Neural-network predictions for known or invented materials (not first-principles results).

ML-r2SCAN+rVV10 run on monolayer phosphorene contacted by Sb(01-12) finished: unrelaxed separation energy per unit area = 0.4 J/m^2
ML-r2SCAN+rVV10 run on monolayer SnO contacted by Ti3C2Cl2 finished: unrelaxed separation energy per unit area = 0.2 J/m^2
ML-r2SCAN+rVV10 run on monolayer h-BN contacted by TaC(100) finished: unrelaxed separation energy per unit area = 0.4 J/m^2
ML-r2SCAN+rVV10 run on monolayer InSe contacted by Ru(10-11) finished: unrelaxed separation energy per unit area = 3.6 J/m^2
ML-r2SCAN+rVV10 run on monolayer PtTe2 on Y(0001) finished: unrelaxed separation energy per unit area = 2.1 J/m^2
ML-r2SCAN+rVV10 run on monolayer MoS2 on RuAl(110) finished: unrelaxed separation energy per unit area = 1.6 J/m^2
ML-r2SCAN+rVV10 run on monolayer Sb2Te3 contacted by Bi(01-12) finished: unrelaxed separation energy per unit area = 0.4 J/m^2
ML-r2SCAN+rVV10 run on monolayer SnS contacted by Ta2Se finished: unrelaxed separation energy per unit area = 0.3 J/m^2
ML-r2SCAN+rVV10 run on monolayer Bi2Se3 contacted by Ir(100) finished: unrelaxed separation energy per unit area = 3.3 J/m^2
ML-r2SCAN+rVV10 run on monolayer ZrSe2 on Rh(110) finished: unrelaxed separation energy per unit area = 1.8 J/m^2
ML-r2SCAN+rVV10 run on monolayer BiOCl contacted by Al(110) finished: unrelaxed separation energy per unit area = 0.3 J/m^2
ML-r2SCAN+rVV10 run on monolayer arsenene contacted by Mo(111) finished: unrelaxed separation energy per unit area = 4.4 J/m^2
ML-r2SCAN+rVV10 run on monolayer HfS2 on Ag(100) finished: unrelaxed separation energy per unit area = 0.8 J/m^2
ML-r2SCAN+rVV10 run on monolayer WSi2N4 contacted by CoSi2(110) finished: unrelaxed separation energy per unit area = 0.3 J/m^2
ML-r2SCAN+rVV10 run on monolayer MoSSe (Se side down) contacted by RhTe2 finished: unrelaxed separation energy per unit area = 0.3 J/m^2
ML-r2SCAN+rVV10 run on monolayer WSSe (Se side down) on Ru(10-10) finished: unrelaxed separation energy per unit area = 1.3 J/m^2